However they are worded, all statements below give machine-learned estimates of the named method's results, not calculations or measurements. Some random noise has been added.

We report the estimated hybrid DFT (HSE06) binding energy E_b for neutral defects (energy released on pairing) for a Fe interstitial defect neighboring a Ti interstitial defect in InGaZnO4 (P2/m, alloy with ordered site occupancy) as 0.3 eV.
For the Ti_In-P_O complex in bixbyite In2O3, the pairing energy for neutral pair from neutral constituents (isolated defects minus complex) expected from estimated hybrid DFT (HSE06) is about 1.0 eV.
For reference, the estimated hybrid DFT (HSE06) binding energy for neutral defects (energy released on pairing) for Nb in an interstitial position next to Na in an interstitial position in 3C-GaP is 1.05 eV.
In the estimated hybrid DFT (HSE06) description of H_{Se}–Bi_{W} in 2H-WSe₂, the E_bind for neutral pair from neutral constituents (energy released on pairing) is 1.7 eV.
Next is the O self-interstitial next to an As atom occupying an In lattice site in bixbyite In$_2$O$_3$ (Ia-3), where estimated hybrid DFT (HSE06) puts the E$_{bind}$ (neutral pair from neutral constituents, energy cost of separating the pair) at about 0.8 eV.
Here the binding energy (positive if they attract) (between neutral defects) for a substitutional arsenic impurity at the tellurium site neighboring a substitutional arsenic impurity at the zinc site in ZnTe is given by estimated hybrid DFT (HSE06) as 2.2 eV.
